Machine-learning estimates, not calculations

- cubic BaF<sub>2</sub>(110)/hexagonal BeO(11-20): ML-r2SCAN+rVV10 work of separation 0.6 J/m²
- tetragonal V<sub>3</sub>B<sub>2</sub>(100)/monoclinic MoO<sub>2</sub>(10-1): ML-r2SCAN+rVV10 work of separation 3.3 J/m²
- orthorhombic Pd<sub>3</sub>S(111)/C49 ZrSi<sub>2</sub>(001): ML-r2SCAN+rVV10 work of separation 3.7 J/m²
- Pm-3m LuPd(110) on R-3m Ba3Nb2O8(01-12): ML-r2SCAN+rVV10 (remark: this method failed a lab check: work of separation) work of separation 1.3 J/m²
- rutile-type RuO<sub>2</sub>(101)/tetragonal MoSi<sub>2</sub>(001): ML-r2SCAN+rVV10 work of separation 3.1 J/m²
- monoclinic CoGe(001)/tetragonal MnIr(110): ML-r2SCAN+rVV10 work of separation 4.3 J/m²
- cubic LaSb(100)/B1 ThSe(100): ML-r2SCAN+rVV10 work of separation 0.8 J/m²
- P6/mmm LaZn5(0001) on P4/ncc Sr3SiO5(110): ML-r2SCAN+rVV10 (remark: this method failed a lab check: work of separation) work of separation 1.3 J/m²
- cubic HfN(100)/cubic Mg<sub>3</sub>NF<sub>3</sub>(100): ML-r2SCAN+rVV10 (remark: this method failed a lab check: work of separation) work of separation 0.9 J/m²
- RuAl(110)/CoO-terminated PtCoO<sub>2</sub>(01−11): ML-r2SCAN+rVV10 (remark: this method has passed no lab check, and failed one on pairs that react) work of separation 2.9 J/m²
- tetragonal Ti<sub>3</sub>Ge(101)/H-phase Ti<sub>2</sub>AlN(0001): ML-r2SCAN+rVV10 work of separation 4 J/m²
- hexagonal MgB<sub>2</sub>(10-11)/rhombohedral MgTiO<sub>3</sub>(0001): ML-r2SCAN+rVV10 (remark: this method failed a lab check: work of separation) work of separation 1.2 J/m²
- orthorhombic PtGe(001)/orthorhombic LaRh(001): ML-r2SCAN+rVV10 work of separation 2.6 J/m²
- cubic LaPt<sub>2</sub>(100)/hexagonal AuSn(10-10): ML-r2SCAN+rVV10 work of separation 2.4 J/m²
- P-6m2 WN(10-12) on Fm-3m Pt(110): ML-r2SCAN+rVV10 work of separation 5.7 J/m²
- hexagonal Ta<sub>4</sub>AlC<sub>3</sub>(0001)/SiC(111)B (F-43m): ML-r2SCAN+rVV10 (remark: this method failed a lab check: work of separation) work of separation 5.4 J/m²
- cubic Rb<sub>2</sub>O(111)/rhombohedral Sr<sub>3</sub>P<sub>2</sub>O<sub>8</sub>(0001): ML-r2SCAN+rVV10 work of separation 0.6 J/m²
- Fm-3m PrH2(111) on I-42d CuGaSe2(110): ML-r2SCAN+rVV10 (remark: this method failed a lab check: work of separation) work of separation 1.2 J/m²
- P6/mmm BaAg5(11-21) on Pm-3m SrHg(111): ML-r2SCAN+rVV10 work of separation 1.4 J/m²
- hcp Er(0001)/cubic SrO(100): ML-r2SCAN+rVV10 (remark: this method failed a lab check: work of separation) work of separation 1.2 J/m²
- rutile-type IrO<sub>2</sub>(101)/body-centered cubic W(100): ML-r2SCAN+rVV10 work of separation 5.3 J/m²
- P6/mmm ZrB2(11-20) on Cmce Bi2TeO6(110): ML-r2SCAN+rVV10 (remark: this method failed a lab check: work of separation) work of separation 3.8 J/m²
- R-3m Bi(01-12) on R-3m MgCN2(01-12): ML-r2SCAN+rVV10 (remark: this method failed a lab check: work of separation) work of separation 0.3 J/m²
- wurtzite CuI(10-10)/tetragonal K<sub>2</sub>PdCl<sub>4</sub>(001): ML-r2SCAN+rVV10 work of separation 0.2 J/m²